Estimated by a model fitted to DFT

## P6/mmm YbSi2(10-11)/Pnma GdScO3(100)
surrogate r²SCAN+rVV10 results
remark: this method failed a lab check: work of separation
work of separation per unit area: 1.26 J m⁻²

## I4/mcm Mo5Ge3(110)/P4_132 Nb3Al2C(100)
surrogate r²SCAN+rVV10 results
work of separation per unit area: 3.9 J m⁻²

## Pm-3m NdHg(100)/Pm-3m KMgH3(110)
surrogate r²SCAN+rVV10 results
remark: this method failed a lab check: work of separation
work of separation per unit area: 1.21 J m⁻²

## CuAu(101) on V2C(111) (ζ-Fe2N structure)
surrogate r²SCAN+rVV10 results
remark: this method has passed no lab check, and failed one on pairs that react
interface separation energy: 2.92 J m⁻²

## I4/mcm Ni2B(101)/Fm-3m Ag(111)
surrogate r²SCAN+rVV10 results
work of separation per unit area: 2.83 J m⁻²

## Ru(0001)/diamond-type C(001)
surrogate r²SCAN+rVV10 results
remark: this method failed its lab check
interface separation energy: 3.98 J m⁻²

## Fm-3m VH2(110)/Pnma YAlO3(001)
surrogate r²SCAN+rVV10 results
remark: this method failed a lab check: work of separation
work of separation per unit area: 1.75 J m⁻²

## Cmc2_1 Sr2Nb2O7(010)/Fm-3m SrF2(110)
surrogate r²SCAN+rVV10 results
work of separation per unit area: 1.29 J m⁻²